Surrogate-model predictions for materials that may not exist (not calculations).

With ML-DFT-r2SCAN, we obtain for CdAg₂SiSe₃S (Pna2₁) a high-frequency dielectric constant ε_∞ (r2SCAN) of 6.58.